| crystal | space group | theory | ideal solar cell efficiency for a 0.5 μm thick absorber with direct absorption only [%] |
|---|---|---|---|
| C20H14BrN | P-1, no. 2 | ML-r2SCAN+rVV10 shifted to the HSE06 gap | 1 |
| La4TiSb4W3S24 | C2/c, no. 15 | ML-r2SCAN+rVV10 shifted to the HSE06 gap | 24 |
| Na3O3Ta | I-42m, no. 121 | ML-r2SCAN shifted to the HSE06 gap | 13 |
| Rb2In(IO3)5 | Aem2, no. 39 | ML-r2SCAN shifted to the HSE06 gap + SOC | 0 |
| NaZnAsS4 | I-4, no. 82 | ML-r2SCAN+rVV10 shifted to the HSE06 gap | 1 |
| TlSrF3 | Pm-3m, no. 221 | ML-r2SCAN+U shifted to the HSE06 gap | 0 |
| ordered Ba2.5Sr0.5TeO6 | I41/a, no. 88 | ML-r2SCAN+rVV10 shifted to the HSE06 gap | 0 |
| La2ScNbO7 | Imma, no. 74 | ML-r2SCAN shifted to the HSE06 gap | 0 |